formula & symmetry & method & result \\
\hline
Au$_{6}$Hf$_{2}$Mg$_{4}$MnP & P2 & ML-r²SCAN & E$_{form}$ (SOC) -0.58 eV/atom \\
Ba$_{4}$Ir$_{9}$Mn$_{2}$O$_{43}$Pb$_{4}$Sb$_{2}$ & C2 & ML-r²SCAN & D(E$_{F}$) 0.214 per eV per atom \\
Al$_{4}$C$_{3}$(0001) deposited on TaVO$_{5}$(100) & - & ML-r2SCAN+rVV10 with HSE06 band edges & CBO (Al$_{4}$C$_{3}$ relative to TaVO$_{5}$) 1.76 eV \\
Ba2CaY4Ga8O21 & P-1 & ML-r2SCAN shifted to the HSE06 gap & 589 nm refractive index 1.86 \\